Properties predicted by machine learning for possibly hypothetical materials

monoclinic TaNbMo₂O₁₁ (tantalum niobium molybdenum oxide) (space group Cm) | ML-r2SCAN | mean electron effective mass 1.1 electron masses
trigonal K₂Ga₂Sb₂O₇ (space group P3̄m1) | ML-r2SCAN | mean electron effective mass 0.8 electron masses